BaSc$_3$(BO$_3$)$_4$ [R32]
functional: ML-r2SCAN
vibrational free energy (50 K): 90.5 meV/atom

CoMn$_2$O$_6$ [Cmce]
functional: ML-r²SCAN+U+rVV10
hole mass (along c): 4.1 m_e

ThGa2O5 [P21/c]
functional: ML-r2SCAN
predicted gap slope with log volume: -4.90 eV

CuPtCl3 [R-3c]
functional: ML-r²SCAN+U
net moment: 0.000 μB/atom